glassy Ga21Ge9Te32S38 (at.%) / ML-r2SCAN+rVV10 (remark: a learned potential made the glass) / volumetric mass density: 4.35 g/cm3
monoclinic tungsten trioxide-structured WO3(010)–Nb(110) interface / ML-r2SCAN+rVV10 with HSE06 band edges / E_c − E_F at the interface: -0.14 eV
Ag2CdGeSe4 (I-42m), (103) surface / ML-r2SCAN+rVV10 / specific surface energy: 0.48 J/m2
Au2Ni3Pd (Pmm2) / ML-r2SCAN meta-GGA / bulk modulus B: 173 GPa
a-ZrO2–largely disordered La3Zr interface / ML-r2SCAN meta-GGA (remark: a learned potential made the glass) / unrelaxed W_sep: 4.28 J/m2
GaSe (gallium selenide) (P-6m2), N_{Se} center / ML-DD-RSH-CAM (remark: further charges may be stable) / trap level E_t − E_v (0/-): 0.55 eV
CeRhAl4U2 (P4/mmm), (112) face / ML-r2SCAN meta-GGA / work function φ: 3.47 eV
Al0.5Ga0.5As0.25Sb0.75/Zn0.5Cd0.5Se0.25Te0.75 on GaSb(001) / ML-HSE06 with spin–orbit coupling (remark: this method failed a lab check) / barrier height for holes going from the first layer to the second layer: 0.55 eV
CaHfO3 (calcium hafnate) (R3c), neutral v_{O} center, under oxygen-rich conditions / ML-r2SCAN meta-GGA / E_f: 7.23 eV
Nb8Re (I4/mmm), (301) surface / ML-r2SCAN meta-GGA / work function φ: 4.57 eV
Li3FeSi2O7 (P21) / ML-r2SCAN meta-GGA / optical dielectric constant: 2.87
Be2NiSe3 (P42/mmc), temperature: 300 / ML-r2SCAN meta-GGA / average lattice thermal conductivity κ_L at 300 K without isotope scattering (Boltzmann transport equation, r2SCAN): 47 W m⁻¹ K⁻¹
Pb5Hf4ZrO15 (R3c), (11-23) face / ML-r2SCAN meta-GGA / specific surface energy: 1.16 J/m2
interface between a-In2O3 and Si / ML-r2SCAN with hybrid band edges (remark: a learned potential made the glass; this method failed a lab check) / conduction band discontinuity (insulator relative to the semiconductor): -1.58 eV
Sc3Mn2SnF15 (Cm) / ML-r2SCAN+U and HSE06 / optical dielectric constant: 2.31
wurtzite-structured AlN(11−20)–La(111) interface / ML-r2SCAN+rVV10 (remark: this method failed a lab check) / reversible work per unit area to separate the interface into two free surfaces: 1.98 J/m2
LaAgGa (Pnma), paired Ag-on-Ga and Ga-on-Ag antisites, charge: 0 / ML-r2SCAN meta-GGA / antisite pair formation energy (nearby sites): 0.04 eV
Cu2Zn3(WO4)2(OH)6·4H2O (P-1) / ML-r2SCAN meta-GGA / electron effective mass m*: 31 m₀
Ba2V6Hg4O21 (P4/nmm) / ML-r2SCAN meta-GGA / electron effective mass m*: 2.51 m₀
Fe2Ba5 (P63/mmc) / ML-r2SCAN meta-GGA / plasma energy ħω_p: 1.27 eV
B-type pentoxide-structured Ta2O5(110)–Rh(001) interface / ML-r2SCAN+rVV10 with HSE06 band edges / E_c − E_F at the interface: 2.04 eV
ZnGa2VSe6 (C2/c), (11-1) face, from the bulk band edges / ML-HSE06 hybrid DFT / ionization energy: 6.25 eV
Sr2HfO4 (P-3m1), (02-21) face / ML-r2SCAN meta-GGA / ionization energy: 4.37 eV
LuAl3O6 (Cmcm), O_{i} center / ML-HSE06 hybrid DFT (remark: further charges may be stable) / trap level E_t − E_v (0/-): 2.66 eV
BaGa2GeTe5 (Pm) / ML-r2SCAN and r2SCAN+rVV10 / optical dielectric constant: 9.4
junction between LaScO3 and SrSnO3 (substrate: PbSnO3(001)) / an ML model of a dielectric-dependent hybrid with spin–orbit coupling (remark: this method failed a lab check) / barrier height for electrons going from the first layer to the second layer: -2.59 eV
rhombohedral CaPdF6(01-12) on a tetragonal MgF2(100) substrate / ML-r2SCAN+rVV10 with HSE06 band edges / barrier height for holes going from the film to the substrate: 0.82 eV
Hf3Nb4Cu3Si3S14 (Pmma) / ML-HSE06 hybrid DFT / predicted band gap: 0.00 eV
CuGaSe2 (copper gallium diselenide) (I-42d), Mg_{Ga} center, optimal growth conditions for forming the defect / ML-r2SCAN with HSE06 band edges (remark: further charges may be stable) / defect formation energy E^f for a mid-gap Fermi level: 0.09 eV
Na2ZnP2O7 (sodium zinc pyrophosphate) (P21/c) / ML-r2SCAN meta-GGA / effective mass (holes): 8.1 m₀
Ga2Ge2O7 (P2/m) / ML-HSE06 hybrid DFT / predicted band gap: 4.22 eV
1L SnS2 supported on Ru(11-20) / ML-r2SCAN+rVV10 with HSE06 band edges (remark: this method failed a lab check) / E_c − E_F at the interface: 0.73 eV